Formula & Space group & Functional & ion-clamped dielectric constant \\
\hline
La2Si2N4S & P21 & ML-HSE06 & 5.52 \\
Ba4Sr2MgAs2O12 & Cc & ML-HSE06 & 3.47 \\
SrCsP & P6̄2m & ML-HSE06 & 5.82 \\
SnKBr₃ & Cmcm & ML-r2SCAN and r2SCAN+rVV10 & 4.30 \\